Values estimated by a neural network for materials that may not exist (not simulated directly).

formula & symmetry & functional & remark & result \\
\hline
InCrSe$_{3}$ & Pbam, no. 55 & ML-r2SCAN+rVV10 & without LO-TO splitting & top optical phonon 283 cm⁻¹ \\
Hf$_{3}$Ta$_{8}$Nb$_{4}$N$_{3}$(21$\bar{3}$0) & P6$_{3}$mc, no. 186 & ML-DFT-r2SCAN & - & surface energy 2.59 J/m² \\